Machine-learning estimates, not calculations

- diamond (carbon), substitutional cobalt neighboring a hydrogen interstitial: surrogate HSE binding energy (positive if they attract) (Co_C(-1) + H_i(-1) → Co_C–H_i(-2)) -0.03 eV
- Si2N2O (space group Cmc21), C on O's site next to Mo on Si's site: surrogate HSE binding energy (positive if they attract) (C_O(-2) + Mo_Si(0) → C_O–Mo_Si(-2)) 1.06 eV
- m-hafnia, barium dopant on a hafnium site neighboring a lanthanum dopant on a hafnium site: ML-HSE (remark: shallow levels aren't counted) transition level above valence band (0/-1) 0.93 eV
- hexagonal lanthana, gallium dopant on a lanthanum site neighboring a gallium dopant on a lanthanum site: ML-predicted HSE (remark: shallow levels aren't counted) transition level above valence band (+1/0) 0.58 eV
- magnesia, beryllium dopant on a magnesium site neighboring a scandium dopant on a magnesium site: ML-predicted HSE (remark: shallow levels aren't counted) transition level below conduction band (+1/0) 0.72 eV
- BAs (space group F-43m), Ge migration by the interstitial mechanism, zinc-blende, charge +2: surrogate r²SCAN migration barrier 1.97 eV
- β-silicon nitride, boron dopant on a silicon site neighboring a lanthanum dopant on a silicon site: ML-HSE (remark: shallow levels aren't counted) transition level above valence band (0/-1) 1.29 eV
- α-aluminum oxide (space group R-3c), arsenic dopant on an aluminum site neighboring a calcium dopant on an aluminum site: estimated HSE binding energy (positive if they attract) (As_Al(+2) + Ca_Al(+1) → As_Al–Ca_Al(+3)) -0.06 eV
- gallium(III) arsenide, lithium dopant on a gallium site neighboring a zinc dopant on a gallium site: ML-estimated HSE (remark: shallow levels aren't counted) transition level above valence band (-1/-2) 0.36 eV
- quartz-type germania, magnesium dopant on a germanium site neighboring a fluorine interstitial: ML-estimated HSE binding energy (positive if they attract) (Mg_Ge(0) + F_i(0) → Mg_Ge–F_i(0)) 1.45 eV
- zinc-blende ZnS, arsenic dopant on a zinc site neighboring a beryllium interstitial: ML-estimated HSE (remark: shallow levels aren't counted) transition level above valence band (+1/-1) 3 eV
- 4H-silicon carbide, oxygen dopant on a silicon site neighboring a sulfur dopant on a silicon site: ML-predicted HSE binding energy (positive if they attract) (O_Si(0) + S_Si(+2) → O_Si–S_Si(+2)) 1.2 eV